Predictions of a model fitted to DFT for known or invented materials (not simulated directly):

Formula	Symmetry	Method	Vibrational free energy at 600 K [meV per atom]
BiFeBa3O6	R-3	ML-r2SCAN meta-GGA	-120
Ba3Se4I2	C2/c	ML-r2SCAN+rVV10	-250
K3Cs21B8Se24	Pmn2_1	ML-r2SCAN meta-GGA	-230
Ca6Mn2Ru	Pbam	ML-r2SCAN meta-GGA	-188
Ag3CaAs	P4/nmm	ML-r2SCAN meta-GGA	-232
ScCN2F	Cmcm	ML-r2SCAN meta-GGA	4
TlCuWO5H	P2_12_12_1	ML-r2SCAN+rVV10	-45
VGaLa3S7	P6_3	ML-r2SCAN meta-GGA	-137
Mg3Ga4O9	P-1	ML-r2SCAN meta-GGA	-24
Zn2Al2Te6	R-3	ML-r2SCAN+rVV10	-207
Ca3(BO3)As	P63/mmc	ML-r2SCAN meta-GGA	-57
Sc2As2Se3S3	P2_1/m	ML-r2SCAN+rVV10	-147
Ag4Gd4Rb2S9	C2/m	ML-r2SCAN meta-GGA	-188
URu2Ge2	I4/mmm	ML-r2SCAN meta-GGA	-163
C10H12O14Dy2	P-1	ML-r2SCAN+rVV10	103
Sr2K2TeSeF2	R-3m	ML-r2SCAN meta-GGA	-187
PdGeTeCs2	C2/m	ML-r2SCAN+rVV10	-271
Sc2Si2S7	I-4	ML-r2SCAN meta-GGA	-95
Ba2Cu2ThSe5	C2/m	ML-r2SCAN+rVV10	-209
MgSn2O5	C2/c	ML-r2SCAN+rVV10	-32
AlAgGe2O6	C2/c	ML-r2SCAN meta-GGA	-49
KAsO2	Pbcm	ML-r2SCAN meta-GGA	-101
Be3CaK8F16	I222	ML-r2SCAN meta-GGA	-106
Bi24Mn4S5O35	R-3m	ML-r2SCAN+rVV10	-122
spinel Cr2CuSe4	-	ML-r2SCAN+rVV10	-148
Mo4Co2BaN4	C222_1	ML-r2SCAN meta-GGA	-78
Ti2SnS4	Fd-3m	ML-r2SCAN meta-GGA	-134
TaUIO5	P2_1/m	ML-r2SCAN+rVV10	-85
Nb3Bi3TeO14	R3	ML-r2SCAN+U	-79
Fe7LiFr2O7F11	Pmmn	ML-r2SCAN+U	-81
VNiZnO4	Imma	ML-r2SCAN+U	-35
C10H12O14In2	P-1	ML-r2SCAN+rVV10	104